Neural-network predictions for materials that may not exist (not first-principles results)

C6 Mo1 Zr5(101) (space group C2/m) by ML-r2SCAN => WF 3.59 eV
Si0.125Ge0.875/In0.5Al0.375Ga0.125As0.9375P0.0625 on GaAs0.9375Sb0.0625(001) by ML-HSE06 + SOC (remark: this method failed a lab check) => barrier height for electrons going from Si₀.₁₂₅Ge₀.₈₇₅ to In₀.₅Al₀.₃₇₅Ga₀.₁₂₅As₀.₉₃₇₅P₀.₀₆₂₅ 0.01 eV
a-SiB:H (23 at.% Si, 53 at.% B and 24 at.% H, 2.434 g/cm3) by ML-r2SCAN+rVV10 (remark: a learned potential made the glass) => formation energy per atom 0.23 eV/atom
Cd1 Mg1 S1 Te1 (space group R3m) by ML-HSE06+D3 => predicted electronic band gap 1.57 eV
Ba2Si (space group Pnma), Si vacancy by ML-DD-RSH-CAM (remark: further charges may be stable) => donor level (0/+) above Ev 0.30 eV
HfTi2N (space group C2/m) by ML-PBEsol => bulk resistivity at room temperature 40.8 μΩ cm
MoSi₂(001)–Cr(110) interface by ML-r2SCAN+rVV10 (remark: this method failed a lab check) => interface separation energy 4.22 J/m2
TaMn2 (space group P63/mmc), Ta and Mn on each other's sites, charge: 0 by ML-r2SCAN => total energy change on exchanging the positions of two nearby atoms 1.01 eV
Pt(111) on Mo5Si3(101) (W5Si3 structure) by ML-r2SCAN+rVV10 (remark: this method failed a lab check) => interface separation energy 4.65 J/m2
Ga5 Si1 Sr5 (space group P6̄m2), neutral gallium vacancy, at the Ga-rich extreme by ML-r2SCAN => E_f 1.30 eV
BaSr3VB3O10 (space group P1) by ML-r2SCAN+rVV10 => hole effective mass mp* 24.2 m₀
WSe₂ monolayer supported on RuAl(110) by ML-r2SCAN+rVV10 => unrelaxed W_sep 1.15 J/m2
F1 Rb1 Te1 (space group C2/m) by ML-HSE06 => ion-clamped dielectric constant 3.99
ErAu3Al (space group C2/m) by ML-r2SCAN => E_form -0.70 eV/atom
Zr7C2N6 (space group P4332), (210) surface by ML-r2SCAN => H adsorption energy (r2SCAN) -0.52 eV
Li29MgBe4Ga4H22Pd6 (space group C2/m) by ML-r2SCAN => predicted electronic band gap 0.00 eV
4H-SiC(0001)/LaPb₃ interface by ML-r2SCAN => areal energy density of the interface 1.49 J/m2
Se32 Si15 Tc1 (space group P1) by ML-r2SCAN => predicted electronic band gap 1.05 eV
CaSiO3 (space group C2/c), H on O's site, in the growth that favours it most by ML-r2SCAN with HSE06 band edges (remark: further charges may be stable) => defect formation energy E^f for a mid-gap Fermi level 1.21 eV
Ir1 O6 Y3 (space group R3̄), interstitial hydrogen atom by an ML model of the study of a defect (r2SCAN, against HSE06's band edges) (remark: further charges may be stable) => defect formation enthalpy at mid-gap EF under the growth conditions most favourable to the defect 1.74 eV
Al1 As1 O4 (space group P3₁21) by ML-r2SCAN => ion-clamped dielectric constant 2.59
Ca2 F6 Na1 (space group P1̄) by ML-r2SCAN => average electron effective mass 13.6 m₀
amorphous Al65Sr24Hf11 oxide by ML-r2SCAN+rVV10 (remark: a learned potential made the glass) => modulus of elasticity in tension 103 GPa
Ge3 O8 Si1(001) (space group Immm) by an ML model of the study of adsorption in HSE06+D4 (starting from r2SCAN's structures) => adsorption energy ΔE_F calculated with HSE06+D4 1.45 eV